These calculated values have been blurred a little, so none is exact.

Modelling a pair made of an interstitial hydrogen atom and fluorine on the oxygen site in sapphire (alumina) with approximate HSE06, one finds that the transition level (2+/0) above E_v is 4.94 eV.
Based on approximate HSE06, the energy change on moving the impurity from the main interface site to the As site in the bulk of In0.5Ga0.5As for P replacing As at the interface between In0.5Al0.5As and the In0.5Ga0.5As(001) substrate (1.44×10¹⁴ per cm²) is estimated at about 0.0 eV.
The entry for tetragonal Sr2TiO4(001) deposited on trigonal Si3N4(10-10) records the approximate r2SCAN+rVV10 with HSE06 band edges CBO (Sr2TiO4 relative to Si3N4) as about -3.53 eV.
Approximate HSE06 predicts the pairing energy (neutral defects, energy cost of separating the pair) for Al on Ge's site next to C on Ge's site in diamond-cubic Ge (Fd-3m) to be 0.54 eV.
Estimated vacancy formation energy E_f for Si migration by the vacancy mechanism in Ir (Fm-3m, fcc, on Ir's site, paired with a vacancy of Ir) (approximate r²SCAN): about 1.30 eV.
